crystal, space group, system, functional, remark, result
orthorhombic Y2Lu6S3I6Br4, "Amm2, #38", -, ML-r2SCAN+rVV10, -, predicted band gap E_g 0.1 eV
tetragonal Li4NI, "I4_1/a, #88", -, ML-r2SCAN, -, total (electronic + ionic) dielectric constant 11
orthorhombic BaAgI3, "Pnma, #62", -, ML-r2SCAN+rVV10, -, shear modulus 10 GPa
tetragonal zinc metaarsenite, "P4_2/mbc, #135", -, ML-r2SCAN, -, electronic dielectric permittivity ε_el (r2SCAN meta-GGA) 3.9
cubic Nb3Al2C(110) deposited on hexagonal SrCuAs(0001), -, -, ML-r2SCAN+rVV10 with HSE06 band edges, this method failed a lab check, Schottky barrier Φ_n 0.6 eV
"Al0.9375Ga0.0625As/In0.375Al0.125Ga0.5Sb heterojunction, coherently strained to (001)-oriented GaAs", -, -, ML-HSE06 + SOC, this method failed a lab check, barrier height for electrons going from the first layer to the second layer -0.1 eV
tetragonal Li2HgSnTe4, "I-4, #82", -, ML-r2SCAN+rVV10, without LO-TO splitting, highest-frequency Γ mode without LO–TO splitting 323 cm-1
monoclinic RbCeAlS4 (11-2) surface, "P2_1/m, #11", from the bulk band edges, ML-HSE06, -, valence band maximum below the vacuum level 6.1 eV
monoclinic Ge2V2O7, "C2/c, #15", -, ML-r2SCAN+U and HSE06, -, total (electronic + ionic) dielectric constant 8
silver(111) bonded to Ca-terminated calcium stannate (010), -, -, ML-r2SCAN+rVV10, this method failed a lab check, work of separation W_sep 0.7 J/m^2
Ag3PSe4, Pmn21, Sb on Se's site, ML-r2SCAN with HSE06 band edges, further charges may be stable, acceptor ionization energy (-/0) 0.7 eV
tetragonal NaBaAgSnSe4, "I-4, #82", -, ML-r2SCAN+rVV10, -, m_h 0.6 m_e